Estimated by a model fitted to DFT

{"formula": "zinc-blende ZnS", "sg": "F-43m", "case": "Sn_Zn substitutional defect directly beside one In atom in place of a host Zn atom", "xc": "ML-predicted HSE06", "charge-conserving binding energy for In_Zn(0) + Sn_Zn(0) + e⁻ → In_Zn–Sn_Zn(-1) [eV]": 0.69}
{"formula": "zinc-blende ZnSe", "case": "complex of substitutional Fe on the Zn sublattice and an extra, interstitial O atom", "xc": "ML-HSE06", "energy lowering upon pairing, Fe_Zn(0) + O_i(0) → Fe_Zn–O_i(0) [eV]": 0.2}
{"formula": "crystalline InGaZnO4, with Ga and Zn ordered in rows", "case": "Hf substituting for Zn and a single O vacancy on neighbouring sites", "xc": "ML-HSE06", "neutral-state association energy [eV]": -0.2}
{"formula": "polar orthorhombic HfO2", "case": "Ag_Hf-La_Hf complex", "xc": "ML-predicted HSE06", "binding energy associated with Ag_Hf(0) + La_Hf(-1) → Ag_Hf–La_Hf(-1) [eV]": 0.75}
{"formula": "zinc-blende BAs", "case": "Sc occupying one B site in the first coordination shell of the Zn_B substitutional defect", "xc": "estimated HSE06", "binding energy (positive if they attract) (Sc_B(0) + Zn_B(-1) → Sc_B–Zn_B(-1)) [eV]": -0.05}
{"formula": "rock-salt MgO", "case": "P on Mg's site next to Se on O's site", "xc": "ML-HSE06", "stabilization energy of the pair in P_Mg(-2) + Se_O(0) → P_Mg–Se_O(-2) [eV]": 1.54}
{"formula": "4H-SiC", "case": "single Si atom replacing C in the first coordination shell of one Li atom in an interstitial position", "xc": "ML-estimated HSE06", "pair binding energy at total charge -1 [eV]": 0.52}
{"formula": "α-Al2O3", "case": "Be on the Al site next to C in place of one Al atom", "xc": "ML-predicted HSE06", "binding energy (positive if they attract) (between neutral defects) [eV]": 4.59}